Surrogate-model predictions

ML-r2SCAN+rVV10 run on Cs(100)/SrNb₄O₆(001) interface finished: work of separation W_sep = 0.7 J/m^2
ML-r2SCAN+rVV10 run on Ti(0001)/AlGaN₂(010) [wurtzite (10-10)] interface (remark: this method failed a lab check: work of separation) finished: work of separation W_sep = 3.4 J/m^2
ML-r2SCAN+rVV10 run on Na₂O(110)/InS(010) interface finished: work of separation W_sep = 1.1 J/m^2
ML-r2SCAN+rVV10 run on Sb(0001) deposited on ThO₂(111) (remark: this method failed a lab check: a work of adhesion's change between two substrates) finished: work of separation W_sep = 0.3 J/m^2
ML-r2SCAN+rVV10 run on TiH₂(101)/TiW(100) [bcc (100)] interface finished: work of separation W_sep = 3 J/m^2
ML-r2SCAN+rVV10 run on Fm-3m Au(111) on Pm-3m SrMg(100) finished: work of separation W_sep = 2.7 J/m^2
ML-r2SCAN+rVV10 run on Fm-3m MnS(100) on Fd-3m Gd2Sn2O7(110) finished: work of separation W_sep = 1 J/m^2
ML-r2SCAN+rVV10 run on TbHg(111)/PtIn₂(111) interface finished: work of separation W_sep = 2.1 J/m^2
ML-r2SCAN+rVV10 run on ZnF₂(110)/NdOCl(001) interface finished: work of separation W_sep = 0.7 J/m^2
ML-r2SCAN+rVV10 run on Fm-3m BaO(100) on P4/nmm PbBrF(001) finished: work of separation W_sep = 0.3 J/m^2
ML-r2SCAN+rVV10 run on Im-3m Mo(110) on P21/m NbSe3(10-1) finished: work of separation W_sep = 2 J/m^2
ML-r2SCAN+rVV10 run on I4/mmm Pa(101) on Cmcm Fe3Al2Si4(001) finished: work of separation W_sep = 4.4 J/m^2
ML-r2SCAN+rVV10 run on Pr₂O₂Se(011̄1)/Sb₂S₃(101) interface finished: work of separation W_sep = 0.6 J/m^2
ML-r2SCAN+rVV10 run on P-4m2 AlInP2(001) [zincblende (100)] on I4/mmm OsAl2(110) finished: work of separation W_sep = 1.7 J/m^2
ML-r2SCAN+rVV10 run on Cu₂SnTe₃(010)/TmAu(110) interface finished: work of separation W_sep = 1.5 J/m^2
ML-r2SCAN+rVV10 run on R32 Ni3Se2(10-11) on Fm-3m SnTe(100) (remark: this method failed a lab check: work of separation) finished: work of separation W_sep = 0.6 J/m^2
ML-r2SCAN+rVV10 run on Cr₂AlC(0001)/Ti₅Si₃(101̄0) interface finished: work of separation W_sep = 5.2 J/m^2
ML-r2SCAN+rVV10 run on Fd-3m ZrMo2(100) on R-3m CdCN2(01-12) (remark: this method failed a lab check: work of separation) finished: work of separation W_sep = 2.1 J/m^2
ML-r2SCAN+rVV10 run on P4/mmm NbIr(101) on Fm-3m RbBr(100) (remark: this method failed a lab check: work of separation) finished: work of separation W_sep = 0.7 J/m^2
ML-r2SCAN+rVV10 run on Fm-3m Ir(100) on P213 RhSi(111) finished: work of separation W_sep = 4.7 J/m^2
ML-r2SCAN+rVV10 run on Pnma TiB(001) on P-3m1 Ag2F(01-11) finished: work of separation W_sep = 3.9 J/m^2
ML-r2SCAN+rVV10 run on InTe(111)/Au(111) interface finished: work of separation W_sep = 1.6 J/m^2
ML-r2SCAN+rVV10 run on FeCo(110)/Sr₃Ti₂O₇(001) interface (remark: this method failed a lab check: work of separation) finished: work of separation W_sep = 0.9 J/m^2
ML-r2SCAN+rVV10 run on I41md NbP(001) on Cmcm ScSi(010) finished: work of separation W_sep = 3 J/m^2